These calculated values have been blurred a little, so none is exact

approximate HSE06 hybrid DFT gives the As-B pair (AsSi–BSi) in zinc-blende Si₀.₅Ge₀.₅ (chemically ordered alloy) (remark: As_Si–B_Si(0) can rearrange into a lower defect; B_Si(-1) can rearrange into a lower defect) a binding energy E_b for (As_Si–B_Si)⁰ formed from As_Si⁺¹ + B_Si⁻¹ (energy released on pairing) of 0.27 eV.

approximate HSE06 hybrid DFT predicts that the P-H pair (P_S–Hᵢ) in molybdenite (molybdenum disulfide) in P6₃/mmc, #194 has a binding energy E_b for (P_S–Hᵢ)⁰ formed from P_S⁻¹ + Hᵢ⁺¹ (energy released on pairing) of 1.77 eV.